Calculated results with some random noise added

compound & symmetry & system & theory & result \\
\hline
GeO2 & - & interstitial Br [-1], rutile & approximate r2SCAN & diffusion barrier (in all three dimensions) 1.15 eV \\
LiTaO3 & - & interstitial Ni atoms [0], rhombohedral & approximate r2SCAN & migration barrier (within the (0 0 1) plane) 0.78 eV \\
ZrSiO4 & I41/amd & -1 state of H_int, zircon-type & approximate r2SCAN & long-range migration barrier (in all three dimensions) 0.18 eV \\
bulk hexagonal BN & - & +1 state of interstitially diffusing Co, unpaired electrons: 2 & approximate r2SCAN & activation energy for migration (within the (0 0 1) plane) 1.1 eV \\